| Formula | Space group | Method | Isochoric specific heat at 298 K [J/(g K)] |
|---|---|---|---|
| Zn3O2Se | C2, No. 5 | ML-r2SCAN+rVV10 | 0.419 |